compound & symmetry & functional & shear modulus [GPa] \\
\hline
orthorhombic SbMn₂AsN & No. 63 & ML-r2SCAN & 33.0 \\
Cu2Si & Fm-3m & ML-r2SCAN & 36.7 \\
SnGeS2 & Pmc21 & ML-r2SCAN+rVV10 & 23.4 \\
rhombohedral AuScO & No. 166 & ML-r2SCAN & 39.0 \\
monoclinic Sr₂HfFe₃Cu₂ & No. 8 & ML-r2SCAN+rVV10 & 25.4 \\
trigonal K₂Li₁₂Te₇ & No. 147 & ML-r2SCAN & 16.3 \\
monoclinic MnTeSe₄ & No. 12 & ML-r2SCAN+rVV10 & 17.6 \\
tetragonal Ga₂TeS₄ & No. 87 & ML-r2SCAN & 24.0 \\